Values estimated by a neural network for real and hypothetical materials.

At the ML-hybrid DFT (HSE06) level, FrLaF4 (I4/mcm, No. 140) shows a predicted band gap of 8.13 eV. According to ML-hybrid DFT (HSE06), Y2MoO4(TeO3)2 (P-1) has a predicted band gap of 4.11 eV. At the ML-hybrid DFT (HSE06) level, KNbTeO6 (Imma, No. 74) shows a predicted band gap of 4.08 eV. At the ML-hybrid DFT (HSE06) level, Bi2MnTiS6 (Pm, No. 6) shows a predicted band gap of 1.10 eV. According to ML-DD-r2SCANH with spin-orbit coupling, CsHoCoSe3 (Cmcm, No. 63) (remark: 4f levels left out) has a predicted band gap of 2.39 eV. According to ML-hybrid DFT (HSE06), YGG garnet has a predicted band gap of 5.35 eV. According to ML-hybrid DFT (HSE06), CuSc3O6 (Ia-3, No. 206) has a predicted band gap of 2.23 eV. At the ML-hybrid DFT (HSE06) level, Rb2AgTiCl6 (Immm, No. 71) shows a predicted band gap of 2.46 eV. According to ML-hybrid DFT (HSE06), C8H10Br2Cl4N6O2Pd (P-1) has a predicted band gap of 3.15 eV. According to ML-hybrid DFT (HSE06), Rb6Zr2HgF16 (C2, No. 5) has a predicted band gap of 6.05 eV. At the ML-hybrid DFT (HSE06) level, U7Tl7Co8Te2O21 (Immm, No. 71) shows a predicted band gap of 1.16 eV. At the ML-G0W0 with spin-orbit coupling level, Ca2ScAl2GeRu2O12F (P21/m) shows a predicted band gap of 2.16 eV. At the ML-hybrid DFT (HSE06) level, La2Mg3Rh2 (C2/m, No. 12) shows a predicted band gap of 0.00 eV. According to ML-hybrid DFT (HSE06), Sc4GeP2O (P-6m2, No. 187) has a predicted band gap of 0.00 eV. At the ML-GW (G0W0 from HSE06) level, Ag3TbTe3 (R-3, No. 148) (remark: 4f levels left out) shows a predicted band gap of 1.92 eV. According to ML-GW (G0W0 from r2SCAN), Sc2VTe5 (Cmcm, No. 63) has a predicted band gap of 0.31 eV.